ML-DFT-r2SCAN gives a (110)-oriented surface of ScVB₄ [P2/m] a surface formation energy of 2.96 J/m^2.

ML-r²SCAN+rVV10 gives a (0001)-oriented surface of LaAgTeS [R3̄m] a surface formation energy of 0.47 J/m^2.

ML-DFT-r2SCAN gives the (11-2) surface of Sr2Y2MgTi3O12 [P1] a surface formation energy of 1.28 J/m^2.

ML-DFT-r2SCAN gives the (110) surface of Sr4Lu2Mn3Al9 [C2] a surface formation energy of 1.02 J/m^2.